Q: What does ML-r2SCAN give for amorphous Si49Sr26Y25 oxynitride with 32% N (remark: a learned potential made the glass)?
A: The estimated bandgap with tail states is 3.2 eV.

Task: estimate the ML-r2SCAN result for amorphous SrSiAlTiOxNy (Sr:Si:Al:Ti = 41:29:24:6, O:N = 66:34) (remark: a learned potential made the glass).
Answer: estimated bandgap with tail states 2.7 eV

Task: estimate the ML-r2SCAN result for amorphous Si0.67La0.19Sr0.09Al0.05O1.79 (remark: a learned potential made the glass).
Answer: estimated bandgap with tail states 4.5 eV

Task: estimate the ML-r2SCAN result for amorphous Si49Sr40Ta11 oxynitride with 14% N (remark: a learned potential made the glass).
Answer: estimated bandgap with tail states 3.5 eV

Task: estimate the ML-HSE06 result for amorphous Si81Mg19 oxide (remark: a learned potential made the glass).
Answer: estimated bandgap with tail states 5.7 eV

Q: What does ML-HSE06 give for amorphous GeScTaOxNy (Ge:Sc:Ta = 47:47:6, O:N = 70:30) (remark: a learned potential made the glass)?
A: The estimated bandgap with tail states is 3.9 eV.

Q: What does ML-HSE06 give for amorphous As0.67Sb0.28Te0.05 (remark: a learned potential made the glass)?
A: The estimated bandgap without tail states is 1.4 eV.

Task: estimate the ML-HSE06 result for amorphous Al61Ta19As16Sr4 oxide (remark: a learned potential made the glass).
Answer: estimated bandgap with tail states 5.0 eV

Q: What does ML-HSE06 give for amorphous Sb71Y29 oxynitride with 27% N (remark: a learned potential made the glass)?
A: The estimated bandgap with tail states is 2.9 eV.

Q: What does ML-r2SCAN give for amorphous Si0.96Y0.04O1.98 (remark: a learned potential made the glass)?
A: The estimated bandgap with tail states is 5.2 eV.

Q: What does ML-HSE06 give for amorphous Ge0.27As0.33S0.4 (remark: a learned potential made the glass)?
A: The estimated bandgap without tail states is 2.1 eV.

Task: estimate the ML-HSE06 result for amorphous Sn0.25As0.42Se0.33 (remark: a learned potential made the glass).
Answer: estimated bandgap without tail states 1.6 eV

Task: estimate the ML-r2SCAN result for amorphous AlGaYOxNy (Al:Ga:Y = 43:40:17, O:N = 64:36) (remark: a learned potential made the glass).
Answer: estimated bandgap with tail states 2.8 eV

Task: estimate the ML-r2SCAN result for amorphous Al0.64Mg0.23Sc0.13O1.385 (remark: a learned potential made the glass).
Answer: estimated bandgap with tail states 4.0 eV

Q: What does ML-HSE06 give for amorphous As61La39 oxide (remark: a learned potential made the glass)?
A: The estimated bandgap with tail states is 4.9 eV.

Q: What does ML-HSE06 give for amorphous As25Ga13Ge9Se53 (remark: a learned potential made the glass)?
A: The estimated bandgap without tail states is 2.1 eV.